These calculated values have been blurred a little, so none is exact

According to approximate r2SCAN, vacancy-assisted diffusion of substitutional fluorine on oxygen sites in α-quartz GeO$_2$ in P3$_1$21, No. 152 (q = +3) (remark: The guest and the vacancy have formal charges of one sign, so they may repel, and be kept together only by the definition; In r2SCAN a form with the empty site further from the guest, or the host further rearranged, lies up to 0.2 eV below the lowest compact form) has a migration barrier (along [0 0 1]) of 2.18 eV.
At the approximate HSE06 level, palladium hopping between interstitial positions in zircon-type HfSiO$_4$ in I4$_1$/amd, No. 141 (q = +2) shows a migration barrier (along [0 0 1]) of 0.94 eV.
At the approximate r2SCAN level, phosphorus hopping between interstitial positions in cuprite Cu$_2$O in Pn-3m, No. 224 (q = -1) (remark: 1 of the search's elastic bands or relaxations gave no result, which could hide a lower path; In r2SCAN the search met a form with two or more host atoms on other elements' sites, 1.6 eV under the path's top; The lowest form's or the saddle's largest moves, in the smaller cell and then in HSE06, add up to over 0.8 Å, so HSE06's value is less sure) shows a migration barrier (in all three dimensions) of 1.26 eV.
According to approximate HSE06, Ta migration by the interstitial mechanism in HfO2 in Pca21 (polar orthorhombic, charge +2, unpaired electrons: 1) (remark: r2SCAN's barrier changed by +0.33 eV from the smaller supercell to the larger, so it may not be converged in the cell's size) has a migration barrier (along [0 0 1]) of 2.85 eV.